BrF6GaOZn in #143 by ML-HSE06+D3 → predicted band gap 4.44 eV
Ca6Al2O in Fm-3m, Ca migration by the vacancy mechanism, path: the easiest by ML-r2SCAN on a learned potential's paths → migration barrier 0.42 eV
a-(P2O5)0.328(B2O3)0.24(SiO2)0.4(La2O3)0.032 by ML-DFT (r2SCAN) (remark: a learned potential made the glass) → static dielectric constant 4.70
Sn3La on amorphous Al2O3 by ML-DFT (r2SCAN) (remark: a learned potential made the glass; this method failed a lab check) → effective work function 3.66 eV